Estimates for ideal, clean interfaces

Compound & Theory & Remark & Interface separation energy [J/m²] \\
\hline
Fd-3m LiGa(110) on Fm-3m LiF(100) & surrogate r2SCAN+rVV10 & this method failed a lab check: work of separation & 0.38 \\
P-4m2 Si3Ge(112) [diamond structure (110)] on R-3 CaSnO3(10-14) & surrogate r2SCAN+rVV10 & - & 2.16 \\